Estimates for ideal, clean interfaces

* P-3m1 SiTe2(01-11) on P4/mmm MnAl(001): ML-estimated r²SCAN+rVV10 ideal work of separation (W$_{sep}$) 2.5 J m⁻²
* cubic gallium arsenide (100)/ferroelectric orthorhombic zirconia(100) junction: ML-estimated r²SCAN+rVV10 ideal work of separation (W$_{sep}$) 0.63 J m⁻²
* film of platinum(001) on B-type pentoxide-type tantalum pentoxide (100): ML-estimated r²SCAN+rVV10 (remark: this method failed a lab check: a work of adhesion's change between two substrates) separation work 1.18 J m⁻²
* monoclinic arsenic telluride (001)/rhombohedral KLaTe$_2$(0001) junction: ML-estimated r²SCAN+rVV10 ideal work of separation (W$_{sep}$) 0.22 J m⁻²
* orthorhombic ruthenium diboride (100)/hexagonal scandium diboride (10-11) junction: ML-estimated r²SCAN+rVV10 ideal work of separation (W$_{sep}$) 3.54 J m⁻²
* tetragonal copper dialuminide (110)/orthorhombic Ca$_3$VN$_3$(010) junction: ML-estimated r²SCAN+rVV10 (remark: this method failed a lab check: work of separation) ideal work of separation (W$_{sep}$) 1.59 J m⁻²
* hexagonal Nb$_3$Te$_4$(10-10)/fcc silver(100) junction: ML-estimated r²SCAN+rVV10 ideal work of separation (W$_{sep}$) 1.31 J m⁻²
* orthorhombic barium bromide (100)/cubic potassium bromide (100) junction: ML-estimated r²SCAN+rVV10 ideal work of separation (W$_{sep}$) 0.24 J m⁻²
* film of strontium(001) on monazite-type lanthanum phosphate (010): ML-estimated r²SCAN+rVV10 (remark: this method failed a lab check: a work of adhesion's change between two substrates) separation work 0.64 J m⁻²
* rhombohedral antimony triiodide (01-12)/hexagonal magnesium telluride (11-20) junction: ML-estimated r²SCAN+rVV10 ideal work of separation (W$_{sep}$) 0.39 J m⁻²
* bcc vanadium(110)/orthorhombic Y$_4$C$_5$(010) junction: ML-estimated r²SCAN+rVV10 ideal work of separation (W$_{sep}$) 4.3 J m⁻²
* film of indium(101) on orthorhombic perovskite-type lanthanum scandate (001): ML-estimated r²SCAN+rVV10 (remark: this method failed a lab check: a work of adhesion's change between two substrates) separation work 0.75 J m⁻²
* fcc lead(100)/tetragonal silver hexafluorotantalate (001) junction: ML-estimated r²SCAN+rVV10 (remark: this method failed a lab check: work of separation) ideal work of separation (W$_{sep}$) 0.69 J m⁻²
* cubic LaNi$_2$(111)/bcc molybdenum(111) junction: ML-estimated r²SCAN+rVV10 ideal work of separation (W$_{sep}$) 3.04 J m⁻²
* bcc tungsten(111)/rhombohedral antimony telluride (0001) junction: ML-estimated r²SCAN+rVV10 (remark: this method failed a lab check: work of separation) ideal work of separation (W$_{sep}$) 2.37 J m⁻²
* tetragonal lanthanum copper oxysulfide (102)/cubic indium phosphide (110) junction: ML-estimated r²SCAN+rVV10 ideal work of separation (W$_{sep}$) 0.85 J m⁻²
* cubic rubidium germanium iodide (110)/rhombohedral RbErO$_2$(0001) junction: ML-estimated r²SCAN+rVV10 ideal work of separation (W$_{sep}$) 0.26 J m⁻²
* L12 NbRh$_3$(100)/orthorhombic lanthanum scandate (100) junction: ML-estimated r²SCAN+rVV10 (remark: this method failed a lab check: work of separation) ideal work of separation (W$_{sep}$) 2.08 J m⁻²
* monoclinic Co$_2$Al$_9$(001)/rock-salt magnesium oxide (100) junction: ML-estimated r²SCAN+rVV10 (remark: this method failed a lab check: work of separation) ideal work of separation (W$_{sep}$) 1.31 J m⁻²
* TiAl(101) on Ta2Si(101) (CuAl2 structure): ML-estimated r²SCAN+rVV10 (remark: this method has passed no lab check, and failed one on pairs that react) separation work 3.71 J m⁻²
* cubic ScPd$_3$(111)/monoclinic niobium ditelluride (20-1) junction: ML-estimated r²SCAN+rVV10 ideal work of separation (W$_{sep}$) 1.63 J m⁻²
* cubic gallium arsenide (110)/monoclinic lanthanum tantalate (001) junction: ML-estimated r²SCAN+rVV10 ideal work of separation (W$_{sep}$) 0.73 J m⁻²
* P-6m2 WC(10-10) on Fd-3m Ge(110): ML-estimated r²SCAN+rVV10 (remark: this method failed a lab check: work of separation) ideal work of separation (W$_{sep}$) 2.6 J m⁻²
* tetragonal BaNb$_4$O$_6$(100)/fcc palladium(110) junction: ML-estimated r²SCAN+rVV10 ideal work of separation (W$_{sep}$) 3.52 J m⁻²
* tantalum nitride (11-20) [P-62m]/orthorhombic rubidium tetrachlorozincate (001) junction: ML-estimated r²SCAN+rVV10 (remark: this method failed a lab check: work of separation) ideal work of separation (W$_{sep}$) 0.3 J m⁻²
* bcc tantalum(110)/tetragonal copper zinc germanium selenide (101) junction: ML-estimated r²SCAN+rVV10 (remark: this method failed a lab check: work of separation) ideal work of separation (W$_{sep}$) 3.21 J m⁻²
* R-3m Bi(01-15) on I4/mmm Ba2ZrO4(001): ML-estimated r²SCAN+rVV10 (remark: this method failed a lab check: work of separation) ideal work of separation (W$_{sep}$) 0.41 J m⁻²
* rock-salt terbium nitride (100)/tetragonal zirconia(001) junction: ML-estimated r²SCAN+rVV10 ideal work of separation (W$_{sep}$) 1.72 J m⁻²
* tetragonal copper gallium diselenide (103)/tetragonal lutetium phosphate (110) junction: ML-estimated r²SCAN+rVV10 ideal work of separation (W$_{sep}$) 0.36 J m⁻²
* orthorhombic dimolybdenum carbide (101)/tetragonal Cs$_2$HgO$_2$(110) junction: ML-estimated r²SCAN+rVV10 (remark: this method failed a lab check: work of separation) ideal work of separation (W$_{sep}$) 1.39 J m⁻²
* hexagonal tungsten mononitride (10-12)/scheelite calcium tungstate (001) junction: ML-estimated r²SCAN+rVV10 (remark: this method failed a lab check: work of separation) ideal work of separation (W$_{sep}$) 1.66 J m⁻²
* hexagonal Zr$_5$Ge$_3$(10-10)/rhombohedral PdCoO$_2$(0001) junction: ML-estimated r²SCAN+rVV10 ideal work of separation (W$_{sep}$) 5.61 J m⁻²